Q: What does an ML model of a dielectric-dependent hybrid + spin-orbit coupling give for SrSnO3/LaScO3 on BaSnO3(001) (remark: this method failed a lab check)?
A: The CBM of the second layer relative to the first layer is 2.63 eV.

Task: estimate the ML model of a dielectric-dependent hybrid + spin-orbit coupling result for the Sr₀.₅Pb₀.₅SnO₃/strontium stannate heterojunction (substrate: KNbO₃(001)) (remark: this method failed a lab check).
Answer: CBM of the second layer relative to the first layer -0.12 eV